Surrogate-model predictions

crystal, symmetry, system, method, remark, result
rutile O2Sn, #136, complex formed by substitutional Lu on the Sn site and a Cl interstitial defect, ML-estimated hybrid DFT (HSE06), -, "binding energy of the complex (Lu_Sn^{×} + Cl_i^{••} ⇌ (Lu_Sn–Cl_i)^{••}, isolated defects minus complex) 1.03 eV"
beta-N4Si3, -, complex formed by substitutional P on the N site and a Li interstitial defect, surrogate hybrid DFT (HSE06), shallow levels aren't counted, (2+/1+) CTL above the VBM 0.25 eV
α-Al2O3, -, complex formed by substitutional Hf on the Al site and substitutional Sr on the Al site, surrogate hybrid DFT (HSE06), shallow levels aren't counted, (2+/1+) CTL above the VBM 0.49 eV
wurtzite GaN, #186, complex formed by substitutional Cd on the Ga site and substitutional Y on the Ga site, surrogate hybrid DFT (HSE06), -, "binding energy of the complex (neutral pair from neutral constituents, isolated defects minus complex) 0.04 eV"
fcc Rh, #225, migration of the K_Rh–V_Rh pair, ML-DFT (r2SCAN), -, migration barrier 2.11 eV
BN, F-43m, vacancy of B next to interstitial K, ML-hybrid DFT (HSE06), -, "binding energy of the complex (V_B′ + K_i^{•} ⇌ (V_B–K_i)^{×}, isolated defects minus complex) 3.33 eV"
monoclinic ZrO2, P21/c, Ga on Zr's site next to In on Zr's site, ML-estimated hybrid DFT (HSE06), -, "binding energy of the complex (Ga_Zr^{×} + In_Zr^{×} ⇌ (Ga_Zr–In_Zr)^{×}, isolated defects minus complex) 1.36 eV"
4H-CSi, #186, complex formed by substitutional B on the C site and substitutional F on the Si site, ML-predicted hybrid DFT (HSE06), shallow levels aren't counted, (1+/0) CTL above the VBM 1.21 eV